About these data: all values are estimated by a machine-learned model of the named method and are neither calculated nor measured. Some random noise has been added.

When diamond-cubic Ge containing the Ni_i defect attached to a vacancy with four Sb on neighbouring lattice sites is treated with surrogate HSE06, the interstitial detachment energy (cost of moving the added interstitial far from the cluster, all species neutral) is 2.32 eV.
With surrogate HSE06, the complex binding energy (neutral defects, > 0 is attractive) for Cd on Ge's site next to interstitial Zn in zinc-blende SiGe (F-43m, an ordered alloy) is about 1.9 eV.
If surrogate HSE06 is used for Zr on Si's site next to interstitial Pd in zinc-blende SiGe (F-43m, an ordered alloy), the resulting E_bind for neutral pair from neutral constituents (positive if bound) is 1.21 eV.
Using surrogate HSE06, we find that the cumulative binding energy for a vacancy decorated with two As on adjacent substitutional sites in Si (remark: all defects neutral) is 3.4 eV.
